Predictions of a model fitted to DFT for known or invented materials (not first-principles results).

In₀.₁₂₅Ga₀.₈₇₅As₀.₁₈₇₅Sb₀.₈₁₂₅/In₀.₂₅Al₀.₇₅Sb heterojunction, (001) orientation, at the in-plane lattice constant of In₀.₆₈₇₅Ga₀.₃₁₂₅As by ML-HSE06 with spin–orbit coupling (remark: this method failed a lab check) -> hole barrier from the first layer into the second layer 0.14 eV
Zn₀.₄₃₇₅Cd₀.₅₆₂₅Se/GaAs₀.₄₃₇₅Sb₀.₅₆₂₅ heterojunction, (001) orientation, at the in-plane lattice constant of GaSb by ML-HSE06 with spin–orbit coupling (remark: this method failed a lab check) -> hole barrier from the first layer into the second layer -1.21 eV